Values estimated by a neural network for materials that may not exist (not first-principles results)

With ML-r2SCAN, we obtain for a Ni3Sn4 contact on 6H-SiC(000-1) an interfacial energy of 1.60 J/m^2.
Calculations on TaIr on AlP(001) with ML-r2SCAN yield an interfacial energy of 1.14 J/m^2.